Crystal  Symmetry  Method  Result
rhombohedral Sc2Te3 (scandium sesquitelluride)  R-3m  ML-DFT (r2SCAN)  optical dielectric constant calculated with r2SCAN 10.0
monoclinic ordered MgSiAs1.5P0.5  C2  ML-DFT (r2SCAN)  optical dielectric constant calculated with r2SCAN 8.5
NdAsO3  P21/m  ML-DFT (r2SCAN)  clamped-ion dielectric permittivity ε(∞) 4.57
triclinic MgSrB2O5  P1  ML-hybrid DFT (HSE06)  clamped-ion dielectric permittivity ε(∞) 2.59
triclinic RhGa3CaAs12  P-1  ML-DFT (r2SCAN)  optical dielectric constant calculated with r2SCAN 16.6
Ac2NiO4  Cmce  ML-PBEsol+U  clamped-ion dielectric permittivity ε(∞) 5.31
orthorhombic IBiO3  Pbcm  ML-DFT (r2SCAN)  clamped-ion dielectric permittivity ε(∞) 5.65
cubic ThPdBa2O6  Fm-3m  ML-DFT (r2SCAN)  clamped-ion dielectric permittivity ε(∞) 5.62
triclinic PbPd2TlLiS3O14  P-1  ML-hybrid DFT (HSE06)  clamped-ion dielectric permittivity ε(∞) 3.25
tetragonal NbKN2  I-42d  ML-DFT (r2SCAN)  optical dielectric constant calculated with r2SCAN 5.62
monoclinic CuLaBr4  C2/c  ML-DFT (r2SCAN)  optical dielectric constant calculated with r2SCAN 4.18
tetragonal AlPS4 (aluminium thiophosphate)  P-42c  ML-DFT (r2SCAN)  optical dielectric constant calculated with r2SCAN 4.08
tetragonal HgGa2S4 (mercury gallium sulfide)  I-4  ML-r2SCANh  clamped-ion dielectric permittivity ε(∞) 5.71
LaMnGeO5  P-1  ML-hybrid DFT (HSE06)  clamped-ion dielectric permittivity ε(∞) 4.06
monoclinic InCoLa2O6  P21/c  ML-r2SCAN+U and PBEsol+U  clamped-ion dielectric permittivity ε(∞) 6.36
trigonal Sr3InGa3O14As2  P321  ML-r2SCANh  clamped-ion dielectric permittivity ε(∞) 3.12
hexagonal CaB2O4 (calcium metaborate)  P63  ML-r2SCANh  clamped-ion dielectric permittivity ε(∞) 2.89
orthorhombic Al2EuSe4  Cccm  ML-r2SCAN+rVV10 and HSE06  clamped-ion dielectric permittivity ε(∞) 5.08
hexagonal CdCsSb  P63/mmc  ML-DFT (r2SCAN)  optical dielectric constant calculated with r2SCAN 10.0
tetragonal Bi2NdTe4Br  P4/mmm  ML-hybrid DFT (HSE06)  clamped-ion dielectric permittivity ε(∞) 13.3
monoclinic SnBa3P3  P21/c  ML-DFT (r2SCAN)  clamped-ion dielectric permittivity ε(∞) 9.1
rhombohedral Dy4Ba3O9  R3  ML-DFT (r2SCAN)  optical dielectric constant calculated with r2SCAN 3.95
hexagonal Ba3Sr4F14  P-62m  ML-DFT (r2SCAN)  clamped-ion dielectric permittivity ε(∞) 2.29
hexagonal CoInBa2O5  P63/mmc  ML-hybrid DFT (HSE06)  clamped-ion dielectric permittivity ε(∞) 4.17